Crystal & Functional & Remark & Work of separation [J/m²] \\
\hline
rhombohedral RbNdSe2(10-14) on top of hexagonal CuScO2(11-20) & ML-r2SCAN+rVV10 & this method failed a lab check & 0.90 \\
fcc Au(111) on top of zinc-blende ZnTe(100) & ML-r2SCAN+rVV10 & this method failed a lab check & 1.04 \\
P63/mmc Zn(0001) on P4/nmm ZrSiSe(001) & ML-r2SCAN+rVV10 & this method failed a lab check & 0.51 \\
hexagonal TaB2(0001) on top of cubic PbS(100) & ML-r2SCAN+rVV10 & this method failed a lab check & 2.72 \\
tetragonal CuAu(001) on top of cubic BaF2(111) & ML-r2SCAN+rVV10 & this method failed a lab check & 0.67 \\
rock-salt NaH(100) on top of ferroelectric orthorhombic HfO2(100) & ML-r2SCAN+rVV10 & this method failed a lab check & 1.02 \\
tetragonal ZnGeP2(110) on top of tetragonal HfO2(100) & ML-r2SCAN+rVV10 & this method failed a lab check & 1.24 \\
trigonal SnSe2(0001) on top of cubic ZrO2(110), coincidence cell 3 & ML-r2SCAN+rVV10 & this method failed a lab check & 0.47 \\
hexagonal Mg(10-10) on top of hexagonal Tm(0001) & ML-r2SCAN+rVV10 & this method failed a lab check & 1.97 \\
cubic LaMg2(110) on top of cubic CdS(110) & ML-r2SCAN+rVV10 & this method failed a lab check & 1.89 \\
zinc-blende ZnTe(110) on top of tetragonal SrS2(001), coincidence cell 2 & ML-r2SCAN+rVV10 & this method failed a lab check & 0.78 \\
rhombohedral SnSb2Te4(0001) on top of tetragonal BaTiO3(110) & ML-r2SCAN+rVV10 & this method failed a lab check & 0.34 \\
cubic GaN(110) on top of hexagonal MoS2(0001) & ML-r2SCAN+rVV10 & this method failed a lab check & 0.43 \\
orthorhombic Sr2PdO3(001) on top of orthorhombic PdS2(001) & ML-r2SCAN+rVV10 & this method failed a lab check & 0.58 \\
cubic CaSe(100) on top of cubic Sc2O3(100) & ML-r2SCAN+rVV10 & this method failed a lab check & 1.13 \\
Cmcm LaRh(010) on P42/mmc PtS(100) & ML-r2SCAN+rVV10 & this method failed a lab check & 2.65 \\